Surrogate-model predictions

{"compound": "tetragonal FePt(101) grown on cubic TlBr(100)", "method": "ML-predicted r2SCAN+rVV10", "remark": "this method failed a lab check: work of separation", "interfacial work of separation [J/m^2]": 0.49}
{"compound": "L12 ThRh₃(110) grown on L10 MnPt(001)", "method": "ML-predicted r2SCAN+rVV10", "interfacial work of separation [J/m^2]": 4.65}
{"compound": "orthorhombic Pt₂Ge₃(001) grown on cementite-type Cr₃C(010)", "method": "ML-predicted r2SCAN+rVV10", "interfacial work of separation [J/m^2]": 4.19}
{"compound": "F-43m TiNiSn(110) on P-3m1 Li2CeP2(0001)", "method": "ML-predicted r2SCAN+rVV10", "interfacial work of separation [J/m^2]": 1.32}
{"compound": "monoclinic CuAl(112̄) grown on orthorhombic LaYO₃(001)", "method": "ML-predicted r2SCAN+rVV10", "remark": "this method failed a lab check: work of separation", "interfacial work of separation [J/m^2]": 1.81}
{"compound": "hexagonal TaSi₂(0001) grown on tetragonal Cu₂CdGeSe₄(001)", "method": "ML-predicted r2SCAN+rVV10", "remark": "this method failed a lab check: work of separation", "interfacial work of separation [J/m^2]": 1.5}
{"compound": "fcc Cu(111) grown on rhombohedral KSmS₂(101̄1)", "method": "ML-predicted r2SCAN+rVV10", "remark": "this method failed a lab check: work of separation", "interfacial work of separation [J/m^2]": 0.76}
{"compound": "I41/amd Sn(101) on Immm CsS(010)", "method": "ML-predicted r2SCAN+rVV10", "remark": "this method failed a lab check: work of separation", "interfacial work of separation [J/m^2]": 0.41}
{"compound": "orthorhombic IrGe(001) grown on CsCl-type TbZn(110)", "method": "ML-predicted r2SCAN+rVV10", "interfacial work of separation [J/m^2]": 3.14}
{"compound": "cubic TiN(100) grown on monoclinic Ni₃Sn₄(100)", "method": "ML-predicted r2SCAN+rVV10", "interfacial work of separation [J/m^2]": 2.14}
{"compound": "cubic Pd₃Sn(111) grown on tetragonal Ba₂SnO₄(001)", "method": "ML-predicted r2SCAN+rVV10", "remark": "this method failed a lab check: work of separation", "interfacial work of separation [J/m^2]": 0.72}
{"compound": "fcc Co(111) grown on orthorhombic AlTaO₄(010)", "method": "ML-predicted r2SCAN+rVV10", "remark": "this method failed a lab check: work of separation", "interfacial work of separation [J/m^2]": 1.36}